LiMg7Be7FeO16 [P4/mmm] by ML-r2SCAN+U -> spacing between the uppermost valence band and the next one of like spin 0.05 eV